# Neural-network predictions for possibly hypothetical materials

La5 O12 Sc3 (space group I212121)
functional: ML-r2SCAN
valence-band Fröhlich constant: 4.7

Cd3Zn2Se4S (space group I-42m)
functional: ML-r²SCAN+rVV10 and r²SCAN
valence-band Fröhlich constant: 1.01

O6 Sr1 V2 (space group P212121)
functional: ML-r2SCAN
valence-band Fröhlich constant: 7.3

B2 Se5 (space group I4/m)
functional: ML-r²SCAN+rVV10 and r²SCAN
valence-band Fröhlich constant: 0.48

As6 Ba2 O11 (space group P1)
functional: ML-r2SCAN
valence-band Fröhlich constant: 7.8

Cl2 Sr1 (space group Pnnm)
functional: ML-r²SCAN+rVV10 and r²SCAN
valence-band Fröhlich constant: 7.5

Ca1 Mg2 P2 (space group P-3m1)
functional: ML-r2SCAN
valence-band Fröhlich constant: 0.93

Ge4 S3 Se1 (space group P-1)
functional: ML-r²SCAN+rVV10 and r²SCAN
valence-band Fröhlich constant: 0.77

Rb1 Sc1 Se2 (space group R-3m)
functional: ML-r²SCAN+rVV10 and r²SCAN
valence-band Fröhlich constant: 1.62

Be2 K2 O3 (space group I213)
functional: ML-r2SCAN
valence-band Fröhlich constant: 10.1

O1 Se2 Y2 (space group P21/c)
functional: ML-r2SCAN
valence-band Fröhlich constant: 1.75

In2 Se6 Zn3 (space group R3)
functional: ML-r2SCAN
valence-band Fröhlich constant: 1.15

Ge2 Hg1 Mg1 P4 (space group P-1)
functional: ML-r2SCAN
valence-band Fröhlich constant: 0.284

Sm(OH)2Br (space group Pnma)
functional: ML-r2SCAN
valence-band Fröhlich constant: 4.3

Cs4 O10 P2 U1 (space group Cm)
functional: ML-r2SCAN
valence-band Fröhlich constant: 15.9

Br1 Na3 S1 (space group C2/m)
functional: ML-r2SCAN
valence-band Fröhlich constant: 6.0

Ca1 O3 Sn1 (space group Pm-3m)
functional: ML-r2SCAN
valence-band Fröhlich constant: 5.2

Ta2CrPtAl2 (space group I-42d)
functional: ML-r2SCAN
valence-band Fröhlich constant: 0.290

Hf2OS3 (space group R3)
functional: ML-r2SCAN
valence-band Fröhlich constant: 1.37

La2 Lu1 N1 O3 (space group I4mm)
functional: ML-r2SCAN
valence-band Fröhlich constant: 3.10

Ag1 Ga2 Mg1 N1 Sb2 (space group Pm)
functional: ML-r2SCAN
valence-band Fröhlich constant: 0.35

As3 N7 Sr3 (space group P2/c)
functional: ML-r2SCAN
valence-band Fröhlich constant: 4.6

Na24CuAu7Se14S2 (space group R-3c)
functional: ML-r²SCAN+rVV10 and r²SCAN
valence-band Fröhlich constant: 4.5

HgCd2S3 (space group Imm2)
functional: ML-r²SCAN+rVV10 and r²SCAN
valence-band Fröhlich constant: 1.17

KNaFeCoO4 (space group Cmcm)
functional: ML-r2SCAN
valence-band Fröhlich constant: 6.3

Cd3 P4 Si2 (space group C2/c)
functional: ML-r²SCAN+rVV10 and r²SCAN
valence-band Fröhlich constant: 0.52

Al4Cl3F9 (space group R-3)
functional: ML-r2SCAN
valence-band Fröhlich constant: 10.0

Li9 Nb1 S12 V2 (space group P-43m)
functional: ML-r2SCAN
valence-band Fröhlich constant: 2.07

antiperovskite K3OBr
functional: ML-r2SCAN
valence-band Fröhlich constant: 8.3

Cu2WAlSeS3 (space group P1)
functional: ML-r2SCAN
valence-band Fröhlich constant: 0.53

Bi4 Se3 Te3 (space group P21/m)
functional: ML-r²SCAN+rVV10 and r²SCAN
valence-band Fröhlich constant: 0.76

Mg4 O9 Ta2 (space group P-3c1)
functional: ML-r2SCAN
valence-band Fröhlich constant: 4.7